Estimates from a network trained on simulations for real and hypothetical materials.

[ML-DFT-r2SCAN] NbSrCsS₄(10-1) surface (P2₁/m, monoclinic): valence band maximum below the vacuum level = 5.11 eV
[ML-r2SCAN+rVV10] CaBaSiS₄(10-1) surface (P2₁/m, monoclinic): valence band maximum below the vacuum level = 4.68 eV
[ML-r2SCAN+D4] Cd2TeCl3 (P21/c), (10-1) surface: valence band maximum below the vacuum level = 6.35 eV
[ML-r2SCAN+rVV10] ZrAgRbTe₃(10-1) surface (P2₁/m, monoclinic): valence band maximum below the vacuum level = 2.64 eV
[ML-DFT-r2SCAN] LaTlSe₂(10-12) surface (P6₃/mmc, hexagonal): valence band maximum below the vacuum level = 4.64 eV
[ML-r2SCAN+U] ReCaBa₂O₆(001) surface (P-1, triclinic): valence band maximum below the vacuum level = 2.10 eV
[ML-DFT-r2SCAN] LuRb₃Si₂O₇(0001) surface (P6₃/mmc, hexagonal): valence band maximum below the vacuum level = 3.68 eV
[ML-DFT-r2SCAN] NbSnBaN₃(100) surface (Pna2₁, orthorhombic): valence band maximum below the vacuum level = 3.64 eV
[ML-r2SCAN+U] Ru₂VLi₄NaF₁₈(01-1) surface (R-3, rhombohedral): valence band maximum below the vacuum level = 7.44 eV
[ML-DFT-r2SCAN] Mo₂AlAgO₈(010) surface (P2/c, monoclinic): valence band maximum below the vacuum level = 6.63 eV
[ML-r2SCAN+D4] ScSbTe₃(001) surface (Pnma, orthorhombic): valence band maximum below the vacuum level = 5.21 eV
[ML-r2SCAN+rVV10] ZnAs4H2O4·2H2O (P21/c), (100) surface: valence band maximum below the vacuum level = 6.27 eV
[ML-DFT-r2SCAN] Ge₉As₂S₆(2-1-12) surface (P-31m, trigonal): valence band maximum below the vacuum level = 4.87 eV
[ML-DFT-r2SCAN] BeGeN₂(010) surface (Pna2₁, orthorhombic): valence band maximum below the vacuum level = 6.23 eV
[ML-DFT-r2SCAN] ZnTl₂GeTe₄(110) surface (I-42m, tetragonal): valence band maximum below the vacuum level = 4.46 eV
[ML-DFT-r2SCAN] Fe₂Sr₂LiN₃(001) surface (C2/c, monoclinic): valence band maximum below the vacuum level = 1.96 eV
[ML-DFT-r2SCAN] BaCdS2 (Pnma), (101) surface: valence band maximum below the vacuum level = 4.81 eV
[ML-r2SCAN+U] Sr2ZnW2O9 (P1), (101) surface: valence band maximum below the vacuum level = 6.47 eV
[ML-DFT-r2SCAN] K2Ba2Sc2Al2Se9 (Pm), (010) surface: valence band maximum below the vacuum level = 5.01 eV
[ML-r2SCAN+rVV10] Ga₂La₃Te₆Se(131) surface (P-1, triclinic): valence band maximum below the vacuum level = 4.96 eV
[ML-DFT-r2SCAN] InLaCd₂F₈(112) surface (I4/mmm, tetragonal): valence band maximum below the vacuum level = 6.03 eV
[ML-r2SCAN+rVV10] RbCd2AsS4 (P21), (102) surface: valence band maximum below the vacuum level = 4.98 eV
[ML-r2SCAN+rVV10] As₂Te₃(100) surface (Pnma, orthorhombic): valence band maximum below the vacuum level = 4.90 eV
[ML-DFT-r2SCAN] Dy₂O₂Se(0001) surface (P-3m1, trigonal) (remark: 4f levels left out): valence band maximum below the vacuum level = 4.77 eV